* PdSn4 (Ccce): ML-DFT-r2SCAN bulk resistivity at room temperature 28.3 μΩ-cm
* YCu2 (Imma): ML-DFT-r2SCAN bulk resistivity at room temperature 29.9 μΩ-cm
* yttrium rhodium nitride (Y₃RhN) (Cmcm, No. 63): ML-DFT-r2SCAN bulk resistivity at room temperature 87 μΩ-cm
* hafnium nitride (Hf₂N) (P-3m1, No. 164): ML-DFT-r2SCAN bulk resistivity at room temperature 41.5 μΩ-cm
* BaPd2P4 (Fddd): ML-DFT-r2SCAN bulk resistivity at room temperature 56 μΩ-cm
* Hf2Ge (I4/mcm): ML-DFT-r2SCAN bulk resistivity at room temperature 23.1 μΩ-cm
* Ac₁₅Ga₂In₆Np₅Te₈ (Cmce, No. 64): ML-DFT-r2SCAN bulk resistivity at room temperature 151 μΩ-cm
* Zr3Pd7Si4 (C2/m): ML-DFT-PBEsol bulk resistivity at room temperature 84 μΩ-cm